Sr₄P₃ in I4̄3d by ML-DFT (r2SCAN) => phonon-limited resistivity at 300 K 150 μΩ cm
YVB2 in Amm2 by ML-DFT (r2SCAN) => phonon-limited resistivity at 300 K 49 μΩ cm
Mn3FeNi4 in P4/mmm by ML-DFT (PBEsol) => phonon-limited resistivity at 300 K 5.4 μΩ cm
TiNbVAl in F4̄3m by ML-DFT (r2SCAN) => phonon-limited resistivity at 300 K 65 μΩ cm
PtSi (platinum monosilicide) in P2₁2₁2₁ by ML-DFT (r2SCAN) => phonon-limited resistivity at 300 K 37.5 μΩ cm
TaWReBe in F4̄3m by ML-PBEsol + spin-orbit coupling => phonon-limited resistivity at 300 K 32.0 μΩ cm
Hf₅Zr₆Sc₃N₁₀ in R3̄m by ML-DFT (PBEsol) => phonon-limited resistivity at 300 K 41.4 μΩ cm
Ca₂MgPt₂ in Immm by ML-DFT (r2SCAN) => phonon-limited resistivity at 300 K 9.3 μΩ cm
Ca₅Pt₂ in R3̄m by ML-DFT (r2SCAN) => phonon-limited resistivity at 300 K 26.9 μΩ cm
Ni7Ga in Fm-3m by ML-DFT (PBEsol) => phonon-limited resistivity at 300 K 5.8 μΩ cm
Ho₂₄AlZn₈N₇ in P4̄2m by ML-DFT (r2SCAN) => phonon-limited resistivity at 300 K 123 μΩ cm
PtMn₂CuBe₂ in Cmmm by ML-DFT (r2SCAN) => phonon-limited resistivity at 300 K 24.0 μΩ cm